Surrogate-model predictions

compound  symmetry  case  theory  remark  result
alpha-aluminum(III) oxide  -  boron–oxygen complex (B_Al–O_i)  ML-predicted HSE06  shallow levels aren't counted  E(2+/3+) - E_VBM 0.02 eV
β-gallium sesquioxide  C2/m  carbon–vacancy pair moving on the gallium sublattice, -2 charge state  estimated r²SCAN  -  migration barrier 3.08 eV
rhombohedral lanthanum aluminium oxide  R-3c  diffusion of interstitial antimony, +3 charge state  ML-predicted r²SCAN  -  migration barrier 1.88 eV
4H-SiC  P63mc  Br on C's site next to P on Si's site  ML-HSE06  -  pairing energy (n-type limit, E_F = E_c, positive = bound) 1.43 eV
wurtzite zinc monoxide  P63mc  diffusion of interstitial barium, +2 charge state  estimated r²SCAN  -  migration barrier 0.72 eV
monoclinic hafnium(IV) oxide  P21/c  molybdenum–zirconium complex (Mo_Hf–Zr_Hf)  ML-HSE06  shallow levels aren't counted  E_CBM - E(3−/−) 0.15 eV
bulk 2H-tungsten(IV) sulfide  P63/mmc  diffusion of interstitial calcium, +2 charge state  surrogate HSE06  -  migration barrier 1.22 eV
diamond cubic Si  Fd-3m  interstitial Fe next to interstitial N  ML-HSE06  shallow levels aren't counted  E(0/+) - E_VBM 0.55 eV
BN  F-43m  Ca on B's site next to interstitial Be  ML-HSE06  shallow levels aren't counted  E(−/+) - E_VBM 5.1 eV
hafnium zirconate (HfZrO4)  Pc  fluorine–zinc complex (F_O–Zn_Zr), modeled as an ordered alloy  ML-estimated HSE06  -  pairing energy (Fermi level at the host's own trapped hole's level, positive = bound) 0.23 eV
hexagonal lanthanum sesquioxide  P-3m1  diffusion of interstitial palladium, +2 charge state  estimated r²SCAN  -  migration barrier 1.56 eV
alpha-quartz GeO2  P3121  interstitial Fe next to interstitial H  ML-predicted HSE06  shallow levels aren't counted  E(+/2+) - E_VBM 2.54 eV